- AlGaAs (62.5% Al)/In0.8125Ga0.1875As0.625P0.375 heterojunction (substrate: GaAs(001)): ML-HSE06 + SOC (remark: this method failed a lab check) VBO (Al0.625Ga0.375As − In0.8125Ga0.1875As0.625P0.375) -0.4 eV
- InGaN (12.5% In)/MgZnO (18.75% Mg) heterojunction (substrate: GaN(10−10)): ML-HSE06 + SOC (remark: this method failed a lab check) VBO (In0.125Ga0.875N − Mg0.1875Zn0.8125O) 0.2 eV
- SiGe (21.875% Ge)/SiGe (96.875% Ge) heterojunction (substrate: Si0.75Ge0.25(001)): ML-HSE06 + SOC (remark: this method failed a lab check) VBO (Si0.78125Ge0.21875 − Si0.03125Ge0.96875) -0.8 eV
- ZnMgSe (93.75% Zn)/In0.625Al0.125Ga0.25As heterojunction (substrate: GaAs(001)): ML-HSE06 + SOC (remark: this method failed a lab check) VBO (Zn0.9375Mg0.0625Se − In0.625Al0.125Ga0.25As) -1.1 eV
- GaSb/GaAsSb (93.75% Sb) heterojunction (substrate: In0.375Al0.625As(001)): ML-HSE06 + SOC (remark: this method failed a lab check) VBO (GaSb − GaAs0.0625Sb0.9375) 0.1 eV
- Si0.65625Ge0.3125Sn0.03125/InGaP (43.75% In) heterojunction (substrate: GaAs(001)): ML-HSE06 + SOC (remark: this method failed a lab check) VBO (Si0.65625Ge0.3125Sn0.03125 − In0.4375Ga0.5625P) 0.5 eV
- In0.8125Ga0.1875As0.5P0.5/In0.125Ga0.875As0.125Sb0.875 heterojunction (substrate: GaAs(110)): ML-HSE06 + SOC (remark: this method failed a lab check) VBO (In0.8125Ga0.1875As0.5P0.5 − In0.125Ga0.875As0.125Sb0.875) -1.0 eV
- Si0.65625Sc0.34375/Si0.46875Ge0.53125 on InP(001): ML-HSE06 + SOC (remark: this method failed a lab check) VBO (Si0.65625Sc0.34375 − Si0.46875Ge0.53125) -0.4 eV
- AlGaAs (31.25% Al)/In0.5625Ga0.4375As0.625P0.375 heterojunction (substrate: In0.125Al0.875As(001)): ML-HSE06 + SOC (remark: this method failed a lab check) VBO (Al0.3125Ga0.6875As − In0.5625Ga0.4375As0.625P0.375) -0.1 eV
- In0.75Ga0.25As/AlAs0.3125Sb0.6875 on GaAs0.375Sb0.625(110): ML-HSE06 + SOC (remark: this method failed a lab check) VBO (In0.75Ga0.25As − AlAs0.3125Sb0.6875) -0.1 eV
- In0.375Al0.5625Ga0.0625N/ZnO heterojunction (substrate: ZnO(0001)): ML-HSE06 + SOC (remark: this method failed a lab check) VBO (In0.375Al0.5625Ga0.0625N − ZnO) 0.0 eV
- In0.25Ga0.75As0.0625P0.9375/Si0.40625Ge0.59375 on GaP(001): ML-HSE06 + SOC (remark: this method failed a lab check) VBO (In0.25Ga0.75As0.0625P0.9375 − Si0.40625Ge0.59375) -0.7 eV
- AlSb/MgSe heterojunction (substrate: InP(110)): ML-HSE06 + SOC (remark: this method failed a lab check) VBO (AlSb − MgSe) 2.5 eV
- HgCdSe (31.25% Hg)/ZnTe heterojunction (substrate: Zn0.5Cd0.5Te(110)): ML-HSE06 + SOC (remark: this method failed a lab check) VBO (Hg0.3125Cd0.6875Se − ZnTe) -0.5 eV
- Ge/InP on GaAs(001): ML-HSE06 + SOC (remark: this method failed a lab check) VBO (Ge − InP) 0.8 eV
- InP/CdSSe (56.25% Se) heterojunction (substrate: InP(001)): ML-HSE06 + SOC (remark: this method failed a lab check) VBO (InP − CdS0.4375Se0.5625) 0.5 eV
- Si0.71875Ge0.28125/Sn on Si0.25Ge0.75(001): ML-HSE06 + SOC (remark: this method failed a lab check) VBO (Si0.71875Ge0.28125 − Sn) -0.6 eV
- InGaAs (81.25% In)/InAlAs (43.75% In) heterojunction (substrate: In0.25Al0.75As(001)): ML-HSE06 + SOC (remark: this method failed a lab check) VBO (In0.8125Ga0.1875As − In0.4375Al0.5625As) 0.4 eV
- Hg0.25Cd0.6875Mg0.0625Se0.4375Te0.5625/InAsP (50% P) heterojunction (substrate: GaSb(001)): ML-HSE06 + SOC (remark: this method failed a lab check) VBO (Hg0.25Cd0.6875Mg0.0625Se0.4375Te0.5625 − InAs0.5P0.5) 0.1 eV
- In0.5625Al0.1875Ga0.25P/In0.375Al0.625As0.4375P0.5625 heterojunction (substrate: GaAs(001)): ML-HSE06 + SOC (remark: this method failed a lab check) VBO (In0.5625Al0.1875Ga0.25P − In0.375Al0.625As0.4375P0.5625) 0.0 eV
- In0.5Al0.125Ga0.375As/In0.1875Al0.75Ga0.0625As heterojunction (substrate: In0.215Ga0.785As(001)): ML-HSE06 + SOC (remark: this method failed a lab check) VBO (In0.5Al0.125Ga0.375As − In0.1875Al0.75Ga0.0625As) 0.4 eV
- Al0.125Ga0.875As0.5625Sb0.4375/InGaAs (81.25% In) heterojunction (substrate: GaSb(001)): ML-HSE06 + SOC (remark: this method failed a lab check) VBO (Al0.125Ga0.875As0.5625Sb0.4375 − In0.8125Ga0.1875As) 0.3 eV
- GaAsSb (6.25% Sb)/GaAs heterojunction (substrate: GaP(001)): ML-HSE06 + SOC (remark: this method failed a lab check) VBO (GaAs0.9375Sb0.0625 − GaAs) 0.1 eV
- In0.125Ga0.875As0.8125P0.1875/In0.1875Al0.6875Ga0.125P on GaAs0.75Sb0.25(001): ML-HSE06 + SOC (remark: this method failed a lab check) VBO (In0.125Ga0.875As0.8125P0.1875 − In0.1875Al0.6875Ga0.125P) 0.6 eV
- CdSe/In0.9375Al0.0625As0.8125Sb0.1875 heterojunction (substrate: InAs(110)): ML-HSE06 + SOC (remark: this method failed a lab check) VBO (CdSe − In0.9375Al0.0625As0.8125Sb0.1875) -1.0 eV
- In0.4375Al0.5625As/Al0.4375Ga0.5625As on Al0.4375Ga0.5625As(110): ML-HSE06 + SOC (remark: this method failed a lab check) VBO (In0.4375Al0.5625As − Al0.4375Ga0.5625As) 0.1 eV
- GaAsSb (31.25% Sb)/InAlAs (12.5% In) heterojunction (substrate: InP(110)): ML-HSE06 + SOC (remark: this method failed a lab check) VBO (GaAs0.6875Sb0.3125 − In0.125Al0.875As) 0.7 eV
- AlP0.5Sb0.5/Cd0.1875Mg0.8125S0.75Te0.25 on GaSb(001): ML-HSE06 + SOC (remark: this method failed a lab check) VBO (AlP0.5Sb0.5 − Cd0.1875Mg0.8125S0.75Te0.25) 1.2 eV
- InAlP (56.25% In)/InGaP (62.5% In) heterojunction (substrate: InP(001)): ML-HSE06 + SOC (remark: this method failed a lab check) VBO (In0.5625Al0.4375P − In0.625Ga0.375P) -0.2 eV
- In0.1875Al0.4375Ga0.375As/HgZnS (50% Hg) heterojunction (substrate: GaAs(001)): ML-HSE06 + SOC (remark: this method failed a lab check) VBO (In0.1875Al0.4375Ga0.375As − Hg0.5Zn0.5S) 0.9 eV
- In0.875Ga0.125As/GaP0.1875Sb0.8125 on In0.375Ga0.625As(001): ML-HSE06 + SOC (remark: this method failed a lab check) VBO (In0.875Ga0.125As − GaP0.1875Sb0.8125) -0.5 eV
- InAlP (56.25% In)/AlAs heterojunction (substrate: InP(001)): ML-HSE06 + SOC (remark: this method failed a lab check) VBO (In0.5625Al0.4375P − AlAs) -0.2 eV